crystal  space group  case  functional  result
Sr2Zr7O16  R-3, No. 148  oxygen vacancy (V_O) diffusion, ion charge: -2, path: the easiest  ML-HSE06 on a learned potential's paths  migration barrier 0.90 eV
KNdTe2  P-1, No. 2  300 K  ML-r²SCAN+rVV10  isotopically pure lattice thermal conductivity 2.12 W/(m K)